Task: estimate the ML-rev-vdW-DF2 result for Al1 As3 Au4 Ga1 P3 Se24 (space group P-42m).
Answer: E_form -0.08 eV atom⁻¹